Surrogate-model predictions

compound	theory	interfacial work of separation [J m-2]
P63/mmc Hf(0001) on Fd-3m HfMo2(100)	ML-predicted r2SCAN+rVV10	4.37